Q: What does ML-r²SCAN give for Si (100) with a ZrC overlayer, with Bi segregation?
A: The interface energy is 1.19 J/m².

Q: What does ML-r²SCAN give for Ga<sub>2</sub>AsSb (001) with a TaSi<sub>2</sub> overlayer?
A: The interface energy is 1.55 J/m².

Task: estimate the ML-r²SCAN result for BAs (001) with a LaCu<sub>2</sub> overlayer.
Answer: interface energy -0.84 J/m²

Task: estimate the ML-r²SCAN result for Cr3Si on CdS(0001).
Answer: interface energy 1.47 J/m²

Q: What does ML-r²SCAN give for GaN (10-10) with a Ti<sub>3</sub>Sb overlayer?
A: The interface energy is -0.64 J/m².

Q: What does ML-r²SCAN give for YNi3 on SiGe(110)?
A: The interface energy is -0.37 J/m².

Q: What does ML-r²SCAN give for O-terminated diamond (100) with a Sc<sub>3</sub>RuC<sub>4</sub> overlayer?
A: The interface energy is -4.89 J/m².

Task: estimate the ML-r²SCAN result for β-Ga<sub>2</sub>O<sub>3</sub> (100) with a HfGe<sub>2</sub> overlayer.
Answer: interface energy -2.11 J/m²